Machine-learning estimates, not calculations

formula, space group, system, theory, remark, result
diamond, -, F interstitial adjacent to Sn on the C sublattice, ML-estimated HSE06, shallow levels aren't counted, transition level above valence band (0/-1) 1 eV
alpha-Al2O3, -, "interstitial H next to an extra, interstitial Li atom", surrogate HSE06, -, reaction energy gain for H_i(-1) + Li_i(+1) → H_i–Li_i(0) 1.07 eV
antiferrodistortive SrTiO3, -, Ti in place of one O atom beside substitutional Fe on the Ti sublattice, ML-estimated HSE06, shallow levels aren't counted, location of ε(-1/-2) above the valence band edge 3.12 eV
fcc Al, -, Fe_Al bound to a nearest-neighbour Al vacancy, ML-estimated r2SCAN, -, activation energy for migration 1.09 eV
AlAs, -, "Re_Al–V_Al pair [-3], zinc-blende", surrogate r2SCAN, -, activation energy for migration 2.27 eV
zinc-blende InP, -, first-neighbour pair formed by the Na_In substitutional defect and W on the In sublattice, ML-estimated HSE06, -, binding energy in the neutral charge state 2.75 eV
wurtzite AlN, -, Nb on Al's site next to a vacancy of N, surrogate HSE06, shallow levels aren't counted, 0/-1 thermodynamic level (from VBM) 4.21 eV
rock-salt MgO, -, P_Mg substitution beside a Hf atom occupying a Mg site, ML-estimated HSE06, -, pair binding energy (Hf_Mg(+2) + P_Mg(+1) → Hf_Mg–P_Mg(+3)) -0.21 eV
rhombohedral LiTaO3, -, interstitial As in charge state +5, surrogate r2SCAN, -, migration barrier 3.18 eV
cubic BN, -, carbon substituting for nitrogen paired with an iron atom at an interstitial site, ML-estimated HSE06, -, binding energy associated with C_N(-1) + Fe_i(0) → C_N–Fe_i(-1) 0.46 eV
cassiterite (SnO2), -, Cr_i-Mn_i pair, ML-HSE06, shallow levels aren't counted, +4/+3 charge-state transition energy above the VBM 1.18 eV
zinc-blende SiGe, F-43m, "Zr at a Ge site beside an As atom occupying a Si site, an ordered alloy", surrogate HSE06, -, association energy for As_Si(+1) + Zr_Ge(0) + e⁻ → As_Si–Zr_Ge(0) 0.39 eV
HfO2, Pca21, P substituting for O directly beside W substituting for Hf, surrogate HSE06, -, binding energy (positive if they attract) (between neutral defects) 2.26 eV
α-GaN, -, Fe_Ga-Y_Ga pair, surrogate HSE06, shallow levels aren't counted, ε(+1/0) − E_V 0.06 eV
4H-silicon carbide, -, defect pair of a silicon antisite on the carbon site and an interstitial vanadium atom, ML-predicted hybrid DFT (HSE06), -, binding energy (positive if they attract) (Si_C(0) + vanadium_i(+2) → Si_C–vanadium_i(+2)) 0.99 eV
BAs, -, "interstitial Ta, q = +2, zinc-blende", surrogate r2SCAN, -, long-range migration barrier 2.79 eV